{"formula": "Hf2Ge12N4O3", "sg": "#115", "xc": "ML-DFT-HSE06", "estimated band gap [eV]": 0.30}